## Fm-3m LaTe(100) on Fm-3m NiS(100)
ML-r2SCAN+rVV10 with HSE06 band edges results
remark: this method failed a lab check
electron barrier height: 0.7 eV

## P63/mcm Ta5N6(10-10) on Pna21 MgSiN2(010)
ML-r2SCAN+rVV10 with HSE06 band edges results
remark: this method failed a lab check
electron barrier height: 2.8 eV

## orthorhombic Pd<sub>7</sub>Se<sub>4</sub>(100) on orthorhombic GeAsSe(001)
ML-r2SCAN+rVV10 with HSE06 band edges results
remark: this method failed a lab check
electron barrier height: 1.0 eV

## Pm-3n Mo3Ge(110) on P42/mnm MnO2(100)
ML-r2SCAN+rVV10 with HSE06 band edges results
remark: this method failed a lab check
electron barrier height: 0.2 eV

## hexagonal Tb(0001) on orthorhombic K<sub>2</sub>S<sub>3</sub>(010), lattice match 3
ML-r2SCAN+rVV10 with HSE06 band edges results
remark: this method failed a lab check; 4f levels left out
electron barrier height: 0.5 eV

## P213 PtAl(110) on F-43m GdSb(110)
ML-r2SCAN+rVV10 with HSE06 band edges results
remark: this method failed a lab check; 4f levels left out
electron barrier height: 0.6 eV

## tetragonal MnPt(101) on cubic Rb<sub>2</sub>O(110), lattice match 4
ML-r2SCAN+rVV10 with HSE06 band edges results
remark: this method failed a lab check
electron barrier height: 0.7 eV

## hexagonal Yb<sub>3</sub>Si<sub>5</sub>(10-10) on orthorhombic Cs<sub>2</sub>S<sub>3</sub>(110)
ML-r2SCAN+rVV10 with HSE06 band edges results
remark: this method failed a lab check
electron barrier height: 1.2 eV

## trigonal Sc<sub>2</sub>C(01-11) on tetragonal Sr<sub>2</sub>TiO<sub>4</sub>(001)
ML-r2SCAN+rVV10 with HSE06 band edges results
remark: this method failed a lab check
electron barrier height: -0.1 eV

## cubic Nb(110) on monoclinic Te<sub>2</sub>O<sub>5</sub>(001)
ML-r2SCAN+rVV10 with HSE06 band edges results
remark: this method failed a lab check
electron barrier height: 0.5 eV

## orthorhombic Mo<sub>2</sub>C(010) on tetragonal Pb<sub>2</sub>ZrTiO<sub>6</sub>(110) [perovskite (100)]
ML-r2SCAN+rVV10 with HSE06 band edges results
remark: this method failed a lab check
electron barrier height: 0.7 eV

## cubic ScAl<sub>3</sub>(110) on rhombohedral RbIO<sub>3</sub>(11-20)
ML-r2SCAN+rVV10 with HSE06 band edges results
remark: this method failed a lab check
electron barrier height: 1.0 eV

## P4/mmm FeNi(001) on Aea2 Si2CN4(100)
ML-r2SCAN+rVV10 with HSE06 band edges results
remark: this method failed a lab check
electron barrier height: 3.0 eV

## cubic AuZn(100) on orthorhombic InVO<sub>4</sub>(011)
ML-r2SCAN+rVV10 with HSE06 band edges results
remark: this method failed a lab check
electron barrier height: 1.1 eV

## tetragonal MoSi<sub>2</sub>(101) on orthorhombic BaCO<sub>3</sub>(100)
ML-r2SCAN+rVV10 with HSE06 band edges results
remark: this method failed a lab check
electron barrier height: 2.6 eV

## tetragonal MnPt(110) on hexagonal MgMoN<sub>2</sub>(10-10)
ML-r2SCAN+rVV10 with HSE06 band edges results
remark: this method failed a lab check
electron barrier height: 1.5 eV

## R32 Ni3Se2(10-11) on P31c Si3N4(10-10)
ML-r2SCAN+rVV10 with HSE06 band edges results
remark: this method failed a lab check
electron barrier height: 4.4 eV

## cubic NbN(100) on tetragonal CuGaS<sub>2</sub>(110)
ML-r2SCAN+rVV10 with HSE06 band edges results
remark: this method failed a lab check
electron barrier height: 1.1 eV

## tetragonal VNi<sub>3</sub>(001) on tetragonal HfSiO<sub>4</sub>(100)
ML-r2SCAN+rVV10 with HSE06 band edges results
remark: this method failed a lab check
electron barrier height: 2.4 eV

## tetragonal Nb<sub>3</sub>Si<sub>2</sub>(100) on trigonal BaZnO<sub>2</sub>(0001)
ML-r2SCAN+rVV10 with HSE06 band edges results
remark: this method failed a lab check
electron barrier height: 0.6 eV

## cubic FeRh(111) on hexagonal ZnS(10-10) [4H polytype]
ML-r2SCAN+rVV10 with HSE06 band edges results
remark: this method failed a lab check
electron barrier height: 1.5 eV

## tetragonal YSi<sub>2</sub>(101) on orthorhombic SnS(100)
ML-r2SCAN+rVV10 with HSE06 band edges results
remark: this method failed a lab check
electron barrier height: 0.3 eV

## Fd-3m SrPd2(100) on Pmn21 Te2SO7(010)
ML-r2SCAN+rVV10 with HSE06 band edges results
remark: this method failed a lab check
electron barrier height: 1.6 eV

## orthorhombic Cu<sub>2</sub>GeTe<sub>3</sub>(121) on tetragonal CdZnTe<sub>2</sub>(112) [zincblende (110)]
ML-r2SCAN+rVV10 with HSE06 band edges results
remark: this method failed a lab check
electron barrier height: 0.9 eV

## cubic ScAl<sub>3</sub>(110) on cubic BeS(110)
ML-r2SCAN+rVV10 with HSE06 band edges results
remark: this method failed a lab check
electron barrier height: 1.4 eV

## hexagonal Pm(0001) on rhombohedral ZnGeO<sub>3</sub>(0001)
ML-r2SCAN+rVV10 with HSE06 band edges results
remark: this method failed a lab check; 4f levels left out
electron barrier height: 0.0 eV

## rhombohedral Bi(0001) on tetragonal CdSnP<sub>2</sub>(101)
ML-r2SCAN+rVV10 with HSE06 band edges results
remark: this method failed a lab check
electron barrier height: 0.5 eV

## hexagonal La(0001) on rhombohedral RbYS<sub>2</sub>(10-14)
ML-r2SCAN+rVV10 with HSE06 band edges results
remark: this method failed a lab check
electron barrier height: 0.3 eV

## hexagonal TaB<sub>2</sub>(0001) on tetragonal ZnSnAs<sub>2</sub>(110)
ML-r2SCAN+rVV10 with HSE06 band edges results
remark: this method failed a lab check
electron barrier height: 0.0 eV

## cubic HfN(100) on orthorhombic BaPdS<sub>2</sub>(010)
ML-r2SCAN+rVV10 with HSE06 band edges results
remark: this method failed a lab check
electron barrier height: 0.1 eV

## I4/mmm Hf3Te2(001) on P4/nmm Ba2OTe(001)
ML-r2SCAN+rVV10 with HSE06 band edges results
remark: this method failed a lab check
electron barrier height: 1.8 eV

## tetragonal Ir<sub>3</sub>Si(001) on cubic SrSe(100)
ML-r2SCAN+rVV10 with HSE06 band edges results
remark: this method failed a lab check
electron barrier height: 0.9 eV